CuYO3 [#57]
functional: ML-r2SCAN
electronic dielectric constant: 6.35

Sn5Te95 glass
functional: ML-r2SCAN+rVV10
remark: a learned potential made the glass
density (d): 5.85 g/cm³

iridium (Ir) [#225], Sn in dilute solid solution
functional: ML-r2SCAN
enthalpy of dissolution of the solute from its elemental form: 0.57 eV

cubic YSe(100)/cubic SrTiO3(110) interface
functional: ML-r2SCAN+rVV10 with HSE06 band edges
remark: this method failed a lab check
electron injection barrier: 0.07 eV

Zn3Tl2Na6Ba3O8F8 [#9], (010) surface
functional: ML-r2SCAN
ionization potential (IP): 4.77 eV

AgZnInTe3 [Cm], Gd on Ag's site
functional: ML-HSE06
remark: further charges may be stable; 4f levels left out
trap level Et − Ev (0/+1): 0.96 eV

pyrochlore Ca2Nb2O7(110) deposited on tetragonal CuInS2(110)
functional: ML-r2SCAN+rVV10
remark: this method failed a lab check
work of separation: 0.67 J/m^2

dysprosium orthogallate (DyGaO3) [#161]
functional: ML-r2SCAN+rVV10
elastic shear modulus: 77 GPa

monoclinic CuAl(11-2)/cubic ZnGa2O4(110) interface, coincidence cell 4
functional: ML-r2SCAN+rVV10 with HSE06 band edges
remark: this method failed a lab check
electron injection barrier: 0.55 eV

CoLiS2 [#176]
functional: ML-r2SCAN and PBEsol+U
electronic dielectric constant: 11.5

Fm-3m BaS(100) on C2/c Nb2O5(100)
functional: ML-r2SCAN+rVV10 with HSE06 band edges
valence band lineup (BaS measured from Nb2O5): 2.41 eV

PdK2O3 [#36], (100) surface
functional: ML-r2SCAN+rVV10
ionization potential (IP): 3.09 eV